Source of all values: a machine-learned model estimating the named method's output, not calculations or measurements. Some random noise has been added.

At the surrogate HSE06 level, the pairing energy (neutral defects, isolated defects minus complex) for a complex of the vacancy and the Fe interstitial in silicon-I is about 3.5 eV.
As for the W(110)-on-WSi₂(101) interface carrying 12.3 Mg atoms per square nanometre (remark: this method has passed no lab check, and failed one on pairs that react), the relaxed separation work (lower of the values for leaving the impurity on the film or on the substrate) with surrogate r2SCAN+rVV10 comes out at 2.7 J/m2.
With the surrogate HSE06 functional, the attachment energy (one extra neutral interstitial joining a neutral cluster, positive if bound) for the vacancy-dopant cluster Mg2V in diamond-cubic Ge (Fd-3m) after capturing an extra Al atom between lattice sites works out to about 2.84 eV.
Within surrogate r2SCAN, the work of adhesion (energy per area to part the interface into relaxed surfaces, leaving the impurity where the energy is lower) for Ta(110) bonded to tetragonal zirconia-structured ZrO₂(101) with a sheet density of 1.0e15 O atoms per cm² in between (remark: not checked against measurements) comes to 1.00 J/m2.
At the surrogate r2SCAN level, the relaxed work of separation (cost per unit area of detaching the film, with the impurity on the more favourable face) for Mo₂C(101) coated with Pb(001), with 10.2 atoms of N per square nanometre at the boundary (remark: not checked against measurements) is about 0.3 J/m2.
Surrogate HSE06 pairing energy (neutral pair from neutral constituents, positive means attraction) for a vacancy–tungsten defect pair (Va_Zr–W_Zr) in ordered Hf₀.₅Zr₀.₅O₂ (Pc, ordered alloy phase): 2.5 eV.
The table lists the surrogate HSE06 binding energy (positive if they attract) (between neutral defects) for a N vacancy next to Hf at the B position in zinc-blende BN as about 4.1 eV.
In the surrogate HSE06 description of the Zn_Si–Liᵢ center in 4H-silicon carbide, the pairing energy for neutral defects (positive = bound) is 3.31 eV.
In the surrogate r2SCAN+rVV10 description of a layer of Al₃Sc(111) on a substrate of Ti-ended TiB₂(0001) with an amount of Cl equivalent to 0.62 ML sandwiched between them (remark: this method has passed no lab check, and failed one on pairs that react), the work of separation is 0.56 J/m2.
In the surrogate HSE06 description of a phosphorus dopant on a germanium site adjacent to a bromine dopant on a germanium site in zinc blende SiGe (modeled as an ordered alloy), the Eb (positive means attraction) for neutral defects is 0.5 eV.
Turning to a cadmium–manganese defect pair (Cd_Si–Mnᵢ) in zinc-blende Si₀.₅Ge₀.₅ (F4̄3m, compositionally ordered alloy), the surrogate HSE06 association energy (positive = bound) for neutral defects amounts to about 1.69 eV.
Result for a pair made of Sn-site Cd and O-site Sb in cassiterite (tin dioxide), surrogate HSE06 level, binding energy of the complex (positive means attraction) for neutral pair from neutral constituents: 4.11 eV.
Result for the tungsten interstitial adjacent to the boron interstitial (W_i–B_i) in α-quartz germanium dioxide (P3121), surrogate HSE06 level, binding energy (positive if they attract) (between neutral defects): 1.00 eV.
If surrogate HSE06 is used for an interstitial W atom added to the Se2V complex in diamond-cubic Ge (Fd-3m) (remark: all defects neutral), the resulting interstitial trapping energy is 2.10 eV.
Note on the titanium–selenium complex (Ti_Ga–Se_O) in beta-gallium oxide: binding energy of the complex for neutral pair from neutral constituents (energy cost of separating the pair) with surrogate HSE06 is -0.7 eV.
Surrogate r2SCAN+rVV10 relaxed film-substrate work of separation for the Tl(0001)/BaWO₄(001) interface with 1.0e15 H atoms per square centimetre (remark: this method failed a lab check: a work of adhesion's change between two substrates): 0.4 J/m2.
According to surrogate r2SCAN, the interfacial work of separation for the Mo(110)/Mo₂N(001) boundary decorated with Zr at a coverage of 0.44 ML (remark: not checked against measurements) equals 2.5 J/m2.
